Estimates for ideal, clean interfaces

{"formula": "rhombohedral nickel subsulfide (10-11) on a tetragonal tin(101) substrate", "xc": "estimated r2SCAN+rVV10", "interfacial work of separation [J/m²]": 1.1}
{"formula": "P4/mmm TaRu(101) on P4/nmm LaCuOS(001)", "xc": "estimated r2SCAN+rVV10", "remark": "this method failed a lab check: work of separation", "interfacial work of separation [J/m²]": 2.4}